Approximate values: calculated results with some random noise added.

Method: approximate r²SCAN; property: max. ETS over solute jumps; structure: vacancy-assisted diffusion of substitutional In on Ru sites in Ru; value: 0.72 eV.
Checked the approximate HSE06 metastable Ec − ε(-/2-) for a nitrogen–silicon divacancy in beta-Si3N4 and got about 3.72 eV.
Density functional theory with approximate r²SCAN puts the upper bound on the 3D migration barrier for Mo diffusing interstitially in TaLiO3 (R3c, #161, rhombohedral, charge state +6) (remark: In r2SCAN the search met a form with two or more host atoms on other elements' sites, 2.7 eV under the path's top; The lowest form's or the saddle's largest moves, in the smaller cell and then in HSE06, add up to over 0.8 Å, so HSE06's value is less sure) at 4.5 eV.
Approximate r²SCAN dopant energy on the N sublattice deep inside In0.25Ga0.75N, relative to the primary interface site for the In0.25Ga0.75N/GaN(0001) heterostructure with an interfacial N atom replaced by Sb (2.85×10¹⁴ per cm²): about 0.16 eV.
Going by approximate r²SCAN, the E_bind (Al(Zr)^× + Ta(Hf)^• → (Al(Zr)–Ta(Hf))^•, positive = bound) for Al at the Zr position paired with Ta at the Hf position in ordered Hf0.5Zr0.5O2 (Pc, #7, an ordered alloy) should be about 0.32 eV.
Approximate r²SCAN | Mo migration by the vacancy mechanism in Ir (Fm-3m, fcc, on Ir's site, paired with a vacancy of Ir) | vacancy formation energy E_f | 1.8 eV
